# Machine-learning estimates for known or invented materials (not calculations)

According to ML-r2SCAN+rVV10 with HSE06 band edges, the PdGe(011)/ZnAs(001) interface (remark: this method failed a lab check) has a ΦBn of 0.73 eV.
According to ML-r2SCAN+rVV10 with HSE06 band edges, the ThNi2(10-11)/Y2GeO5(10-1) interface (remark: this method failed a lab check) has a ΦBn of 1.28 eV.